{"formula": "Ga6 Hf5 In4 O25", "sg": "Cmcm, #63", "xc": "ML-HSE06, on the structure from r2SCANh", "high-frequency dielectric constant (HSE06)": 3.73}